Machine-learning estimates, not calculations

## Pmmn Cu3Al(100) on I41/amd YPO4(110)
estimated r2SCAN+rVV10 results
remark: this method failed a lab check: work of separation
work of separation: 0.6 J/m2

## P42/mnm RuO2(110) on I4/m Ti5Te4(100)
estimated r2SCAN+rVV10 results
work of separation: 1.03 J/m2

## P4/mbm Nb3B2(111) on I-42d AgGaSe2(110)
estimated r2SCAN+rVV10 results
remark: this method failed a lab check: work of separation
work of separation: 2.8 J/m2

## VNi3(112)/TiGe2(010) interface
estimated r2SCAN+rVV10 results
work of separation: 3.55 J/m2

## VTc(111)/Mo(110) interface
estimated r2SCAN+rVV10 results
work of separation: 4.95 J/m2

## Ta2C(01-11)/MgF2(101) interface
estimated r2SCAN+rVV10 results
remark: this method failed a lab check: work of separation
work of separation: 1.05 J/m2

## Fm-3m Pb(100) on Cmcm CrB(010)
estimated r2SCAN+rVV10 results
work of separation: 2.51 J/m2

## Pt2B(0001)/V3B2(100) interface
estimated r2SCAN+rVV10 results
work of separation: 4.53 J/m2

## Zr(10-10)/HfSi(210) interface
estimated r2SCAN+rVV10 results
work of separation: 3.57 J/m2

## Ta3AlC2(0001)/YP(100) interface
estimated r2SCAN+rVV10 results
work of separation: 2.72 J/m2

## Hf2S(0001)/TiB(001) interface
estimated r2SCAN+rVV10 results
work of separation: 5 J/m2

## Pnma IrGe(101) on I4/mmm Sr4P2O(110)
estimated r2SCAN+rVV10 results
remark: this method failed a lab check: work of separation
work of separation: 1.23 J/m2